Crystal; Symmetry; Case; Theory; Remark; Result
Hf2In; I4/mmm, no. 139; -; ML-r2SCAN; -; elastic stiffness constant C11 160 GPa
Sr3Y2H2O5; R3m; -; ML-r2SCAN; -; r2SCAN Eg w/o SOC 4.24 eV
La5Mn12VFe2Ag2; Immm; -; ML-r2SCAN; -; absorptance averaged over the solar spectrum in the opaque limit 42.2 %
K2AgGaAs2; Ibam; -; ML-r2SCAN+rVV10; -; magnetic moment per atom 0.000 μ_B/atom
F7Ni2RbTl2; I4/mmm, no. 139; -; ML-r2SCAN+U; -; me*[001] 4.4 m_e
O8PaV2Y; P2_1, no. 4; -; ML-r2SCAN; -; separation between the lowest conduction band and the next one of the same spin 0.02 eV
B2CSe; P-4m2, no. 115; Cl_Se center; ML-HSE06; further charges may be stable; donor ionization energy (0/+1) 0.10 eV
Fm-3m Ar(111) on P-3m1 CaI2(0001); -; -; ML-r2SCAN+rVV10 with HSE06 band edges; -; conduction band offset ΔEc (positive if lower in the substrate) 2.07 eV